Surrogate-model predictions

orthorhombic HfO$_{2}$ (hafnium(IV) oxide) [Pca2$_{1}$, #29], H–Na defect pair ($\mathrm{H_{i}}$–$\mathrm{Na_{Hf}}$)
functional: ML-hybrid DFT (HSE06)
remark: shallow levels aren't counted
E(+1/0) - E$_{VBM}$: 0.77 eV